Sr2ZnN2 [P-1] was studied in ML-HSE06, where its high-frequency relative permittivity equals 5.50.
tetragonal AgLiEuNbO5 [P4/nmm] was studied in ML-HSE06, where its high-frequency relative permittivity equals 4.20.
monoclinic C12H11N3O4 [P2_1] was studied in ML-r2SCAN, where its high-frequency relative permittivity equals 3.05.
Within ML-HSE06, cubic KRaHgAs [F-43m] is found to have a high-frequency relative permittivity of 11.3.
orthorhombic CsAgZrSe3 [Cmcm] was studied in ML-r2SCAN, where its r2SCAN high-frequency relative permittivity equals 8.2.
Sr3Ti2Si(AlO3)6 [P-1] was studied in ML-HSE06, on the structure from r²SCAN, where its high-frequency dielectric constant (HSE06) equals 2.86.
rhombohedral Mn5Fe2B2O16 [R-3c] was studied in ML-HSE06, on the structure from r²SCAN+U, where its high-frequency relative permittivity equals 6.42.
tetragonal LiMg2GaS4 [I-4] was studied in ML-r2SCAN, where its r2SCAN high-frequency relative permittivity equals 4.14.
rhombohedral ScTlO3 [R3m] was studied in ML-HSE06, where its high-frequency relative permittivity equals 4.90.
Within ML-r2SCAN, CdCsI3 [Pnma] is found to have a r2SCAN high-frequency relative permittivity of 4.01.
Within ML-HSE06, monoclinic Sr2MgSiO2S2 [C2] is found to have a high-frequency relative permittivity of 4.20.
orthorhombic NaBiO2 [Fdd2] was studied in ML-r²SCAN and r²SCAN+rVV10, where its high-frequency relative permittivity equals 5.44.
Within ML-PBEsol+U, trigonal BiMgRuO6 [P-31c] is found to have a high-frequency relative permittivity of 10.9.
Within ML-r2SCAN, BeCo2SiN4 [Pc] is found to have a high-frequency relative permittivity of 10.0.
Mg7Cu8InAs16 [P1] was studied in ML-r2SCAN, where its r2SCAN high-frequency relative permittivity equals 14.5.
Lu3MnAlS7 [P63] was studied in ML-r²SCAN and HSE06, where its high-frequency relative permittivity equals 6.21.
Within ML-HSE06, orthorhombic ordered Sr0.4Ca0.6O [Immm] is found to have a high-frequency relative permittivity of 3.36.
monoclinic La2PrTm3W6N18 [C2/c] was studied in ML-r²SCANh, where its high-frequency relative permittivity equals 6.36.
tetragonal CsMgSb [P4/nmm] was studied in ML-r2SCAN, where its r2SCAN high-frequency relative permittivity equals 6.66.
Within ML-r²SCAN+U and HSE06, orthorhombic SrAu3Fe3CO12 [Cmc2_1] is found to have a high-frequency relative permittivity of 5.71.
Within ML-r2SCAN, triclinic NaY(SeO3)2 [P-1] is found to have a high-frequency relative permittivity of 3.10.
monoclinic Zn2PIO7 [Pc] was studied in ML-HSE06, where its high-frequency relative permittivity equals 3.28.
triclinic AcLa7S4O8 [P-1] was studied in ML-PBEsol+U, where its high-frequency relative permittivity equals 5.30.
Within ML-HSE06, monoclinic SrMgP2O7 [P2_1/c] is found to have a high-frequency relative permittivity of 2.52.